ML estimates for materials that may not exist (not simulated directly)

We ran ML-HSE06 on monoclinic Bi(OH)2Br in P21/m, No. 11 and found that its ε_inf is 4.29.
When monoclinic Y2TiSiC2N7 in C2/m, No. 12 is calculated with ML-r²SCAN, the ε_∞ (r2SCAN) is 5.77.
We ran ML-HSE06 on trigonal Rb3NaTe2O8 in P-3m1, No. 164 and found that its ε_inf is 2.52.
We ran ML-HSE06 on trigonal SnGe2O6 in P321, No. 150 and found that its ε_inf is 3.80.
We ran ML-r²SCAN on monoclinic BaMnTaN3 in Cc, No. 9 and found that its ε_inf is 6.56.
When monoclinic Li2CuSiO4 in C2/c, No. 15 is calculated with ML-r²SCAN, the ε_inf is 3.30.
When monoclinic YTiO3 in Cc, No. 9 is calculated with ML-r2SCAN+U and HSE06, the ε_inf is 5.00.
When monoclinic AgCuAl2O4 in C2/c, No. 15 is calculated with ML-r²SCAN, the ε_∞ (r2SCAN) is 5.24.